A fitted model's guesses for possibly hypothetical materials.

Compound	Space group	System	Functional	Result
O5 Si2 Zn1	Cmcm	-	ML-r²SCAN	average lattice thermal conductivity κL at room temperature without isotope scattering (Boltzmann transport equation, r2SCAN) 4.5 W/m·K
silver aluminum sulfide	I-42d	temperature: 300 K	ML-r²SCAN	kL (no isotope scattering) 1.09 W/m·K
Al1 Nd3 Se6	P21/c	temperature: 300 K	ML-r²SCAN+rVV10	kL (no isotope scattering) 1.08 W/m·K
C21H14BrNO	P-1	-	ML-r²SCAN+rVV10	average lattice thermal conductivity κL at room temperature without isotope scattering (Boltzmann transport equation, r2SCAN) 1.52 W/m·K
Mg2 P2 Sr1	P-3m1	-	ML-r²SCAN	average lattice thermal conductivity κL at room temperature without isotope scattering (Boltzmann transport equation, r2SCAN) 8.2 W/m·K
gallium(III) sulfide	P21/c	-	ML-r²SCAN+rVV10	average lattice thermal conductivity κL at room temperature without isotope scattering (Boltzmann transport equation, r2SCAN) 3.3 W/m·K
dibenzotetrathiafulvalene	Cc	-	ML-r²SCAN	average lattice thermal conductivity κL at room temperature without isotope scattering (Boltzmann transport equation, r2SCAN) 1.76 W/m·K
Cd1 N2 Ti1	Pnma	temperature: 300 K	ML-r²SCAN	kL (no isotope scattering) 7.4 W/m·K
lithiotantite (LiTa3O8)	-	temperature: 300 K	ML-r²SCAN	kL (no isotope scattering) 3.3 W/m·K
Na20Si3Sn2Te20	P4bm	at 300 K	ML-r²SCAN	kL (no isotope scattering) 0.317 W/m·K
Bi1 Co1 O5 Ru1	R-3m	temperature: 300 K	ML-r²SCAN+U	kL (no isotope scattering) 4.4 W/m·K
S3 Se1 Sn1 Sr3	Pmn21	temperature: 300	ML-r²SCAN	average lattice thermal conductivity κL at room temperature without isotope scattering (Boltzmann transport equation, r2SCAN) 2.64 W/m·K
Cu1 Ir1 S4 Si1	Imma	-	ML-r²SCAN+rVV10	average lattice thermal conductivity κL at room temperature without isotope scattering (Boltzmann transport equation, r2SCAN) 17.5 W/m·K
P1 Rh1 S4	P-1	temperature: 300 K	ML-r²SCAN+rVV10	kL (no isotope scattering) 7.4 W/m·K
magnesium pyrophosphate	P21/c	temperature: 300 K	ML-r²SCAN	kL (no isotope scattering) 6.4 W/m·K
K2 Mg3 P4 Si1	Ibam	-	ML-r²SCAN+rVV10	average lattice thermal conductivity κL at room temperature without isotope scattering (Boltzmann transport equation, r2SCAN) 2.18 W/m·K
Ag1 Al1 O1 Se1	Cc	temperature: 300 K	ML-r²SCAN+rVV10	kL (no isotope scattering) 1.03 W/m·K
As1 Be1 O4 Rb1	P-42m	temperature: 300 K	ML-r²SCAN+U	kL (no isotope scattering) 3.2 W/m·K
cadmium indium telluride	I-4	-	ML-r²SCAN+rVV10	average lattice thermal conductivity κL at room temperature without isotope scattering (Boltzmann transport equation, r2SCAN) 2.75 W/m·K
Bi1 Li2 S2 Sb1	Pmna	temperature: 300 K	ML-r²SCAN+rVV10	kL (no isotope scattering) 2.51 W/m·K
Au1 K3 Se13	P2/m	-	ML-r²SCAN+rVV10	average lattice thermal conductivity κL at room temperature without isotope scattering (Boltzmann transport equation, r2SCAN) 0.43 W/m·K
Bi12 Mo1 O28 Ta3	P1	temperature: 300 K	ML-r²SCAN	kL (no isotope scattering) 1.19 W/m·K
Mg1 O4 Y2	C2/m	temperature: 300 K	ML-r²SCAN	kL (no isotope scattering) 4.5 W/m·K
As1 P1 Sr2 Zn1	Cmc21	temperature: 300 K	ML-r²SCAN+rVV10	kL (no isotope scattering) 2.09 W/m·K
F11 Y1 Zr2	Ibam	temperature: 300 K	ML-r²SCAN	kL (no isotope scattering) 1.47 W/m·K
BaMnCrO6	P312	at 300 K	ML-r²SCAN+U	kL (no isotope scattering) 5.7 W/m·K
Ag1 O8 Sc5	F-43m	temperature: 300 K	ML-r²SCAN	kL (no isotope scattering) 4.4 W/m·K
Ca2YBeAlZn3O9	P21/m	at 300 K	ML-r²SCAN	kL (no isotope scattering) 3.8 W/m·K
Be1 Hg1 S2	Cm	temperature: 300 K	ML-r²SCAN	kL (no isotope scattering) 1.93 W/m·K
orthorhombic Ca3AsN	-	temperature: 300 K	ML-r²SCAN+rVV10	kL (no isotope scattering) 2.85 W/m·K
Ti2Pt2InSb	I-42d	at 300 K	ML-r²SCAN	kL (no isotope scattering) 12.9 W/m·K
BeZnSi2As4	I-4	at 300 K	ML-r²SCAN	kL (no isotope scattering) 41 W/m·K